# Values estimated by a neural network for real and hypothetical materials (not calculations)

According to ML-r2SCAN+rVV10 with HSE06 band edges, Fm-3m Cu(111) on I41/a SrMoO4(001) (remark: this method failed a lab check) has a hole barrier of 4.38 eV. At the ML-r2SCAN+rVV10 with HSE06 band edges level, P63/mmc C(0001) on P-1 In4Sn3O12(001), fit 2 (remark: this method failed a lab check) shows a hole barrier of 3.02 eV. At the ML-r2SCAN+rVV10 with HSE06 band edges level, rhombohedral BiAlO3(11-20) with a MoSi2-type TaNi2(110) overlayer (remark: this method failed a lab check) shows a hole barrier of 2.83 eV. At the ML-r2SCAN+rVV10 with HSE06 band edges level, trigonal Pr2O2Se(0001) with a hexagonal AuSn(10-11) overlayer (remark: this method failed a lab check; 4f levels left out) shows a hole barrier of 1.46 eV. At the ML-r2SCAN+rVV10 with HSE06 band edges level, P4/mmm NbIr(101) on I4/mmm OsAl2(110) (remark: this method failed a lab check) shows a hole barrier of 0.22 eV. At the ML-r2SCAN+rVV10 with HSE06 band edges level, tetragonal SnO(001) with a cubic La(100) overlayer (remark: this method failed a lab check) shows a hole barrier of 0.42 eV. According to ML-r2SCAN+rVV10 with HSE06 band edges, hexagonal Na3P(10-10) with a fcc Cu(100) overlayer, lattice match 3 (remark: this method failed a lab check) has a hole barrier of 1.17 eV. According to ML-r2SCAN+rVV10 with HSE06 band edges, cubic CaTe(100) with a C15 LuIr2(110) overlayer (remark: this method failed a lab check) has a hole barrier of 1.23 eV.